Predictions of a model fitted to DFT for materials that may not exist.

Ga2Ge2O7 (C2/m), neutral Ga vacancy, Ga-rich by ML-r2SCAN => change of net moment 1.03 μB
AsS<sub>2</sub>Tm<sub>3</sub> (#71) by ML-r2SCAN => rms Fermi velocity 8.8 ×10⁵ m/s
Nb3Ir2Al3 (P-62m) by ML-r2SCAN => daylight through a 10 nm film 16.4 %
Ca<sub>8</sub>Cu<sub>2</sub>Zn (#12) by ML-r2SCAN => elastic constant (C11) 36 GPa
C<sub>14</sub>H<sub>6</sub>BiClP<sub>2</sub>O<sub>4</sub> (#2) by ML-r2SCAN+rVV10 => predicted gap slope with log volume 1.51 eV
As<sub>2</sub>HfS<sub>22</sub>Zr (#9) by ML-r2SCAN+SOC => r2SCAN gap with the coupling 2.02 eV
Al<sub>4</sub>Ce<sub>3</sub>GaO<sub>6</sub>S<sub>6</sub> (#2) by ML-r2SCAN => distance to the next valence band of its spin 0.013 eV
CuGaNiRh (#99) by ML-r2SCAN => cohesive energy with spin-orbit coupling 4.45 eV/atom
GaTe<sub>8</sub>VY<sub>3</sub> (#160) by ML-r2SCAN+rVV10 => resistivity times mean free path along worst axis 438 ×10⁻¹⁶ Ω m²
AuZn<sub>2</sub>Zr<sub>3</sub> (#123) by ML-r2SCAN => interband ε2 (0.5 eV) 59
Al<sub>2</sub>Cr<sub>4</sub>O<sub>9</sub> (#165) by ML-r2SCAN+U => hole mass (in the ab plane) 8.3 m_e
BrCl<sub>5</sub>K<sub>6</sub> (#12) by ML-r2SCAN shifted to the HSE06 gap+SOC => refractive index at long wavelengths 1.556
Ag<sub>2</sub>Al<sub>7</sub>Ca<sub>2</sub>La (#166) by ML-r2SCAN => least unscreened plasma energy over polarisations 3.23 eV
AgCa<sub>11</sub>P<sub>6</sub> (#129) by ML-r2SCAN+rVV10 => magnetic moment 0.038 μB/atom
BaMnP<sub>2</sub>Ru (#119) by ML-r2SCAN => cohesive energy with spin-orbit coupling 4.61 eV/atom
Cu<sub>18</sub>Mg<sub>4</sub>SmTm (#132) by ML-r2SCAN => width of hyperbolic range 0.000 eV